| compound | space group | method | ε_s |
|---|---|---|---|
| C26H28CdN4O8 | No. 2 | ML-r2SCANh | 4.23 |